Estimated by a model fitted to DFT

compound	symmetry	system	functional	result
diamond-cubic C	-	diffusion of the S_C-V_C complex, q=+1	estimated DFT-r2SCAN	migration barrier 7.74 eV
hexagonal La2O3	P-3m1	Sn on La's site next to Zr on La's site	estimated DFT-HSE06	binding energy (positive if they attract) (Sn_La(-1) + Zr_La(+1) → Sn_La–Zr_La(0)) 0.35 eV